Machine-learning estimates, not calculations

Q: What does estimated r2SCAN+rVV10 give for the Li(110)–NiGe(210) interface (remark: this method has passed no lab check, and failed one on pairs that react)?
A: The ideal work of separation (W<sub>sep</sub>) is 2.11 J m-2.

Q: What does estimated r2SCAN+rVV10 give for a P2<sub>1</sub>3 PtAl(100)/Fm-3m KI(100) junction (remark: this method failed a lab check: work of separation)?
A: The separation work is 0.61 J m-2.

Q: What does estimated r2SCAN+rVV10 give for a P6<sub>3</sub>/mmc K<sub>3</sub>As(0001)/P-3m1 HfSe<sub>2</sub>(0001) junction?
A: The separation work is 0.52 J m-2.

Q: What does estimated r2SCAN+rVV10 give for a P6/mmm MgB<sub>2</sub>(10-10)/C2/m TaAs<sub>2</sub>(20-1) junction?
A: The separation work is 2.4 J m-2.

Q: What does estimated r2SCAN+rVV10 give for P6222 NbGe2(0001) on Pnma NiGe(001)?
A: The separation work is 2.35 J m-2.

Task: estimate the estimated r2SCAN+rVV10 result for a Pnma Cr<sub>3</sub>C<sub>2</sub>(100)/I-4 Zr<sub>3</sub>Te(100) junction.
Answer: separation work 4.09 J m-2

Q: What does estimated r2SCAN+rVV10 give for C2/m Ga4GeO8(001) on F-43m TiPtGe(110)?
A: The separation work is 2.36 J m-2.

Task: estimate the estimated r2SCAN+rVV10 result for a R-3m RbLaO<sub>2</sub>(0001)/Fm-3m K<sub>2</sub>O(110) junction.
Answer: separation work 0.32 J m-2

Task: estimate the estimated r2SCAN+rVV10 result for an I4/m Nb<sub>4</sub>N<sub>5</sub>(001)/Fm-3m NaH(100) junction (remark: this method failed a lab check: work of separation).
Answer: separation work 1.24 J m-2

Task: estimate the estimated r2SCAN+rVV10 result for a P6<sub>3</sub>/mcm Ta<sub>5</sub>N<sub>6</sub>(0001)/P6<sub>3</sub>/mmc Ru(0001) junction.
Answer: separation work 2.82 J m-2

Task: estimate the estimated r2SCAN+rVV10 result for the Cd(0001)–Ta-terminated Ta<sub>2</sub>B(001) interface (remark: this method has passed no lab check, and failed one on pairs that react).
Answer: ideal work of separation (W<sub>sep</sub>) 2.6 J m-2

Q: What does estimated r2SCAN+rVV10 give for a Fm-3m PtIn<sub>2</sub>(110)/Fm-3m LaMg<sub>3</sub>(110) junction?
A: The separation work is 2.08 J m-2.

Task: estimate the estimated r2SCAN+rVV10 result for a R-3m NaErS<sub>2</sub>(10-14)/P2<sub>1</sub>/c NdS<sub>2</sub>(010) junction.
Answer: separation work 0.73 J m-2

Q: What does estimated r2SCAN+rVV10 give for a P2<sub>1</sub>/c Pd<sub>7</sub>Se<sub>2</sub>(001)/Fm-3m CoSi<sub>2</sub>(110) junction?
A: The separation work is 3.02 J m-2.

Q: What does estimated r2SCAN+rVV10 give for P-3m1 ZrTe2(0001) on Pm-3m ThRh3(100)?
A: The separation work is 2.05 J m-2.

Task: estimate the estimated r2SCAN+rVV10 result for Fm-3m Co2MnGa(100) on Pnma Sb2S3(100) (remark: this method failed a lab check: work of separation).
Answer: separation work 2.04 J m-2